| compound | symmetry | case | method | remark | result |
|---|---|---|---|---|---|
| interface between chromium (110) and Re-terminated rhenium diboride (0001) | - | - | ML-r²SCAN+rVV10 | this method failed a lab check | interfacial work of separation 5.10 J m⁻² |
| AlMgAsSe | R3m | (10-11) surface plane | ML-r²SCAN+rVV10 | - | ionization energy 5.35 eV |
| Sc7Co3B9H8N22 | R3m | (10-11) surface | ML-DFT (r2SCAN) | - | ionization energy 4.40 eV |
| VCr2MnO6 | P1 | - | ML-hybrid DFT (HSE06) | - | optical permittivity ε_opt 6.07 |